Estimates, from a fitted model

# ML-estimated unit-cell parameter c [Å]; ML-estimated Debye temperature [K]; ML-estimated highest zone-centre phonon frequency [cm^-1]
LiMoO₄ (I4₁/a, #88) 10.96 347 942
Sr₃CaPtO₆ (R3̄c, #167) 12.44 399 608
YH5P2O7 (P63mc) 7.76 373 2607
KRu₁.₈Fe₀.₂P₂ (I4/mmm, #139) 14.07 282 463
LaTi₄Pb₈ (I4/mmm, #139) 7.23 194 209
Rb₂LuCu₂Te₄ (P4₂/mcm, #132) 14.92 149 191
Ti0.06Zr3.94VIn7 (P-3m1) 6.41 261 241
Mg₂SiPd (P6₃/mmc, #194) 8.01 416 341
K₅Ba₆Ca₆Cr₉O₂₉ (P4/mmm, #123) 15.65 432 689
Rb₀.₁₅Cs₀.₈₅CaCO₃F (P6̄2m, #189) 5.41 340 1482
LiCuVF₆ (P4₂/mnm, #136) 8.80 372 678
K₃LaSi₂O₇ (P6₃/mcm, #193) 12.47 406 1000
In₂Ge₂Te₄Se (R3̄m, #166) 31.02 179 202
Ba₃YSe₄I (P6₃mc, #186) 12.87 192 215
Cu6Ir9S22O2 (R-3) 11.52 279 473
Tb₃ScMoO₉ (P6₃, #173) 7.24 433 825